Machine-learning estimates, not calculations

formula; method; remark; ideal work of separation [J m⁻²]
Cmcm Pd₃S(001)/F4̄3m AlSb(100) interface; ML-estimated r2SCAN+rVV10; this method failed a lab check: work of separation; 2.47
F-43m VFeSb(100) on Fm-3m LiF(100); ML-estimated r2SCAN+rVV10; -; 0.51
Al(111) on In2O3(0001) (corundum structure); ML-estimated r2SCAN+rVV10; this method failed a lab check: a work of adhesion's change between two substrates; 2.53
P6̄m2 TaN(101̄0)/P3̄m1 CaZn₂P₂(0001) interface; ML-estimated r2SCAN+rVV10; this method failed a lab check: work of separation; 0.66
P4₂/mnm MoO₂(101)/F4̄3m BeTe(110) interface; ML-estimated r2SCAN+rVV10; this method failed a lab check: work of separation; 0.93
Im3̄m Nb(110)/Pnma Ni₂Ge(001) interface; ML-estimated r2SCAN+rVV10; -; 4.3
Ru(0001) deposited on Si-terminated V₃Si(111); ML-estimated r2SCAN+rVV10; this method has passed no lab check, and failed one on pairs that react; 4.83
Pm3̄m Ni₃Si(110)/P6₃/mmc PtSn(101̄0) interface; ML-estimated r2SCAN+rVV10; -; 2.89
Pm3̄n Nb₃Ge(100)/I4/mmm Sr₂TiO₄(001) interface; ML-estimated r2SCAN+rVV10; this method failed a lab check: work of separation; 1.45
Ba(110) on V-ended VB2(0001) (aluminium diboride structure); ML-estimated r2SCAN+rVV10; this method has passed no lab check, and failed one on pairs that react; 1.79
P41212 Ti5Si4(101) on Fm-3m RbCl(110); ML-estimated r2SCAN+rVV10; this method failed a lab check: work of separation; 0.51
Pnma PrScO₃(001)/P4₂/mnm SnO₂(100) interface; ML-estimated r2SCAN+rVV10; -; 2.22
Cmc2₁ WP₂(021)/P6₃/mmc Zr(101̄0) interface; ML-estimated r2SCAN+rVV10; -; 4.96
Pm3̄m VRh₃(110)/Fm3̄m ZrB₁₂(100) interface; ML-estimated r2SCAN+rVV10; -; 4.33
I4/mmm Pt₂Si(101)/P6̄2m Pt₂Ge(101̄1) interface; ML-estimated r2SCAN+rVV10; -; 2.94
Pm-3m NbRh3(100) on Pnma Sb2S3(100); ML-estimated r2SCAN+rVV10; this method failed a lab check: work of separation; 2.15